| crystal | symmetry | functional | C12 [GPa] |
|---|---|---|---|
| monoclinic O6 P1 Pb1 V1 | P21/c, #14 | ML-r2SCAN meta-GGA | 53 |
| CaLiSb | P63mc | ML-r²SCAN+rVV10 | 25 |
| monoclinic Cr3 O9 Si1 | Cc, #9 | ML-r²SCAN+U | 24 |
| C10H8ClI3O2 | P-1 | ML-r²SCAN+rVV10 | 8 |
| triclinic Na1 O8 P2 Rh1 | P-1, #2 | ML-r2SCAN meta-GGA | 27 |
| La3Si6N11 | P4bm | ML-r2SCAN meta-GGA | 102 |
| tetragonal Ba2 Ce3 O24 Pd2 Te3 Zn3 | P42nm, #102 | ML-r2SCAN meta-GGA | 100 |
| InSnBr6 | Fm-3m | ML-r2SCAN meta-GGA | 13 |
| tetragonal Fe1 Rh9 Sn2 | P4/mmm, #123 | ML-r2SCAN meta-GGA | 184 |
| triclinic Cr12 Cu1 H11 I1 Ni3 O1 | P-1, #2 | ML-r²SCAN+rVV10 | 34 |
| monoclinic As1 Ca5 Ni2 | Pm, #6 | ML-r2SCAN meta-GGA | 24 |
| orthorhombic Al3 Ga2 Zn3 | Immm, #71 | ML-r2SCAN meta-GGA | 65 |